# Output of a DFT surrogate for known or invented materials (not calculations)

Br2 Cs1 F12 K1 (R-3m, No. 166)
functional: ML-DFT-r2SCAN
Poisson ratio: 0.327

Al1 Cu2 Ta2 (P-6, No. 174)
functional: ML-r2SCAN+rVV10
Poisson ratio: 0.301

Cr1 Ga1 Ni1 O4 (Imma, No. 74)
functional: ML-r2SCAN+U
Poisson ratio: 0.313

Sn1 Y1 Zn2 (P4/mmm, No. 123)
functional: ML-DFT-r2SCAN
Poisson ratio: 0.223

Rh3Si4 (C2/m)
functional: ML-DFT-r2SCAN
Poisson ratio: 0.342

Ge1 Mn6 Sb4 (P-6m2, No. 187)
functional: ML-DFT-r2SCAN
Poisson ratio: 0.268

Au2 Ba4 Ir1 (C2/m, No. 12)
functional: ML-DFT-r2SCAN
Poisson ratio: 0.308

Cu6SnGe (Pmm2)
functional: ML-DFT-r2SCAN
Poisson ratio: 0.340

Hf1 Ni4 O1 (C2/c, No. 15)
functional: ML-DFT-r2SCAN
Poisson ratio: 0.336

Ge3 Ni4 Sc1 Sr2 (P-4m2, No. 115)
functional: ML-DFT-r2SCAN
Poisson ratio: 0.296

Y3Ge2 (P4/mbm)
functional: ML-DFT-r2SCAN
Poisson ratio: 0.218

Bi3 Ga1 S6 (R3m, No. 160)
functional: ML-r2SCAN+rVV10
Poisson ratio: 0.313

Al1 Hf10 In5 La3 (Pm-3m, No. 221)
functional: ML-DFT-r2SCAN
Poisson ratio: 0.274

Ga2Si2Ge2SeO (P-3m1)
functional: ML-DFT-r2SCAN
Poisson ratio: 0.223

Al6 In1 Nb1 Sr6 Ta4 (P4/mmm, No. 123)
functional: ML-DFT-r2SCAN
Poisson ratio: 0.243

S4 Se1 Sr5 (C2/m, No. 12)
functional: ML-r2SCAN+rVV10
Poisson ratio: 0.226

B4 Co11 Er3 (P6/mmm, No. 191)
functional: ML-DFT-r2SCAN
Poisson ratio: 0.298

Ge2 Rh1 Y2 (C2/m, No. 12)
functional: ML-DFT-r2SCAN
Poisson ratio: 0.259

Zr2FeIr4P3 (P-4m2)
functional: ML-DFT-r2SCAN
Poisson ratio: 0.340

S1 Sb1 Y1 (Pnma, No. 62)
functional: ML-DFT-r2SCAN
Poisson ratio: 0.241

Mn6 Nb3 Np2 Pd6 Pt9 (R3, No. 146)
functional: ML-DFT-r2SCAN
Poisson ratio: 0.343

Al1 Au4 W2 Zn1 (R-3m, No. 166)
functional: ML-DFT-r2SCAN
Poisson ratio: 0.406

NbMoIr6 (P-6m2)
functional: ML-DFT-r2SCAN
Poisson ratio: 0.267

In5 La3 Se12 (Ia-3d, No. 230)
functional: ML-r2SCAN+rVV10
Poisson ratio: 0.333